Calculated results with some random noise added

With approximate HSE06 hybrid DFT, we obtain for a defect pair of nitrogen incorporated on the oxygen sublattice and a fluorine interstitial in bixbyite In2O3 [Ia-3] (remark: N_O–F_i(+3) can rearrange into a lower defect; N_O–F_i(+3) is lower with its parts further apart; N_O–F_i(+1) can rearrange into a lower defect; the host may rearrange around N_O–F_i(+1); N_O–F_i can rearrange into a lower defect) a trap level Et − Ev (+1/+3) of 0.53 eV.

With approximate HSE06 hybrid DFT, we obtain for Ga on Al's site next to a vacancy of Al in alpha-Al2O3 [R-3c] (remark: Ga_Al–v_Al(+3) can rearrange into a lower defect; Ga_Al–v_Al(+2) can rearrange into a lower defect; Ga_Al–v_Al can rearrange into a lower defect) a trap level Et − Ev (+2/+3) of -0.18 eV.

Calculations on Al on Zr's site next to Ta on Zr's site in monoclinic ZrO2 [P21/c] with approximate HSE06 hybrid DFT yield a trap level Et − Ev (0/+1) of 0.78 eV.

Calculations on a defect pair of carbon incorporated on the oxygen sublattice and tantalum incorporated on the hafnium sublattice in HfO2 [Pca21] with approximate HSE06 hybrid DFT (remark: some electrons of C_O–Ta_Hf(-5) may be the host's own; C_O–Ta_Hf(-5) may not be converged) yield a trap level Et − Ev (−5/−3) of 5.96 eV.

Calculations on a defect pair of lanthanum incorporated on the zirconium sublattice and yttrium incorporated on the hafnium sublattice in ordered Hf0.5Zr0.5O2 [Pc] (alloy in an ordered configuration) with approximate HSE06 hybrid DFT yield a trap level Et − Ev (−2/0) of 1.26 eV.

Calculations on a defect pair of tin incorporated on the silicon sublattice and a sodium interstitial in α-quartz SiO2 [P3221] with approximate HSE06 hybrid DFT yield a trap level Et − Ev (0/+1) of 5.1 eV.

Calculations on a defect pair of aluminum incorporated on the yttrium sublattice and aluminum incorporated on the yttrium sublattice in C-type Y2O3 with approximate HSE06 hybrid DFT yield a trap level Et − Ev (−1/0) of 5.33 eV.

Calculations on a defect pair of boron incorporated on the aluminum sublattice and a nitrogen vacancy defect in AlN with approximate HSE06 hybrid DFT (remark: B_Al–v_N can rearrange into a lower defect) yield a trap level Et − Ev (+1/+2) of 1.63 eV.